Sb4VSe5(PSe4)5 [P4/n] | ML-HSE | estimated bandgap: 1.53 eV
PbSnO$_{3}$/KNbO$_{3}$ interface on KTa$_{0.75}$Sb$_{0.25}$O$_{3}$(001) | an ML model of a dielectric-dependent hybrid with spin–orbit coupling (remark: this method failed a lab check) | valence band step from the second layer to the first layer: 0.39 eV
monoclinic VNiTlBr$_{6}$ [C2, #5] | ML-HSE | estimated bandgap: 2.18 eV
Mg3Si38H22Rh3 [P2/m] | ML-r2SCAN+rVV10 | electron effective mass: 0.72 mₑ
monoclinic ReCaH$_{9}$ [Cm, #8] | ML-HSE | optical dielectric constant: 3.65
monoclinic Ru$_{7}$CaCs$_{2}$O$_{15}$ [C2/m, #12], V$_{\mathrm{O}}$ migration, path: the easiest | ML-r2SCAN on a learned potential's paths | migration energy barrier: 1.52 eV
amorphous Si66Na21O13 oxide | ML-r²SCAN (remark: a learned potential made the glass) | total dielectric constant (electronic + ionic): 4.99
a-Zn$_{0.73}$W$_{0.27}$O$_{1.54}$ | ML-r2SCAN+rVV10 (remark: a learned potential made the glass) | energy of formation ΔE$_{f}$: -1.86 eV atom⁻¹